| crystal | space group | theory | remark | result |
|---|---|---|---|---|
| orthorhombic La2InSbO7 | Imma, orthorhombic | ML-r2SCAN | - | ε_s 18.1 |
| trigonal KPtTeO6 | P312, trigonal | ML-r2SCAN | - | ΔH_f -1.04 eV/atom |
| cubic ZrPdSb | F-43m, cubic | ML-r2SCAN | - | free-carrier plasma frequency 3.66 eV |
| Fm-3m Au(111) on Fm-3m KCl(100), fit 2 | - | ML-r2SCAN+rVV10 with HSE06 band edges | this method failed a lab check | Φ_Bn 3.66 eV |
| MnSi3 on amorphous HfO2 with 7 O/nm² between them | - | ML-r2SCAN | a learned potential made the glass; this method failed a lab check | effective work function (EWF) 4.00 eV |
| cubic SnCd7Te8 | F-43m, cubic | ML-r2SCAN and r2SCAN+rVV10 | - | ε_s 12.1 |
| non-crystalline SnGaInOx (Sn:Ga:In = 61:28:11) | - | ML-r2SCAN | a learned potential made the glass | zero-frequency dielectric constant 14.1 |
| orthorhombic Hf3Mg9CO17 | Fdd2, orthorhombic | ML-HSE06 | - | estimated band gap 5.92 eV |